1. ZnGaAsS(11-20) surface (R3m): ML-r2SCAN meta-GGA VBM depth below vacuum 5.53 eV